Throughout this document, values are a machine-learned model's estimates of what the named functional would produce, not calculations or measurements. Some random noise has been added.

For an extra Zr atom between lattice sites located at the Ge(111)/TaGe₂ boundary (remark: an idealized interface), ML-predicted DFT (r2SCAN) gives the bulk-to-interface transfer energy (dopant energy at the best interface site minus that in the semiconductor) as -3.0 eV.
Note on an extra Hf atom between lattice sites at the interface of a-PrYO₃ on Ge(001) (remark: an idealized interface; a learned potential made the glass): interfacial segregation energy with ML-predicted DFT (r2SCAN) is about -4.56 eV.
The work of separation for NiAl(110) bonded to NiSi₂(110) with 3.9 atoms of O per square nanometre in between (remark: this method has passed no lab check, and failed one on pairs that react), according to ML-predicted r²SCAN+rVV10, is about 2.03 J/m².
In this work, the binding energy (separated minus paired, all defects neutral) for the 1NN complex of the Si-on-S substitution with substitutional Bi on the S site in 1L-WS₂ at the ML-predicted hybrid DFT (HSE06) level is about 0.84 eV.
The ML-predicted hybrid DFT (HSE06) value of the E$_{bind}$ (neutral defects, positive if bound) for Sr at a substitutional site next to Sr at a substitutional site in germanium is 2.2 eV.
The ML-predicted DFT (r2SCAN) result for the segregation energy of Sc at an interstitial site at an interface site in the Na/Si(001) stack (remark: an idealized interface) is -1.55 eV.
If you need the pairing energy (positive = bound) for neutral defects for the complex formed by Sn substituting for Ge and an interstitial Na atom in zinc-blende SiGe (ordered alloy), ML-predicted hybrid DFT (HSE06) gives about -0.2 eV.
For the minimum segregation energy (interface minus semiconductor interior, at the most favourable site) for HfSi₂ (C49) on Ge(001) with the Au interstitial at the interface (remark: an idealized interface), the ML-predicted DFT (r2SCAN) value is -3.2 eV.
For the interfacial work of separation for TiN(110) covered first with 1.2e15 atoms/cm² of C and then with Ag(001) (remark: not checked against measurements), the ML-predicted DFT (r2SCAN) value is 1.1 J/m².
Here the trap binding energy (last interstitial only, all species neutral, positive if trapped) for interstitial Sc trapped by a monovacancy with one Be substituted in its first shell in diamond cubic Si (Fd-3m) is given by ML-predicted hybrid DFT (HSE06) as 3.9 eV.
If ML-predicted DFT (r2SCAN) is used for Pt(111) bonded to Ti-terminated Ti₂AlC(0001) with O impurities at 1.1e15 cm⁻² in between (remark: not checked against measurements), the resulting work of separation after relaxation is 0.36 J/m².
For reference, the ML-predicted hybrid DFT (HSE06) association energy (neutral defects, energy released on pairing) for a vanadium-on-Si substitution complexed with a Zr interstitial defect in zinc-blende Si0.5Ge0.5 (F-43m, ordered alloy structure) is 1.7 eV.
This section concerns the NiAl(110)/K-terminated KMgF₃(001) interface with 5.3 atoms/nm² of S (remark: not checked against measurements), whose relaxed separation work (lower of the values for leaving the impurity on the film or on the substrate) in ML-predicted DFT (r2SCAN) is 0.2 J/m².
System: a defect pair of a substitutional Ru dopant and a substitutional Sr dopant in diamond-cubic Ge; functional: ML-predicted hybrid DFT (HSE06); association energy (energy released on pairing) for neutral defects: 1.7 eV.
